Predictions of a model fitted to DFT for known or invented materials.

Calculations on the K0.5Ag0.5TaO3/LaScO3 heterojunction on KNbO3(001) with an ML model of a dielectric-dependent hybrid + spin-orbit coupling (remark: this method failed a lab check) yield a valence band lineup (first layer measured from the second layer) of 0.17 eV.
Calculations on tetragonal AuMnTe (P4/nmm) with ML-DFT (r2SCAN) yield a modulus of rigidity of 17.4 GPa.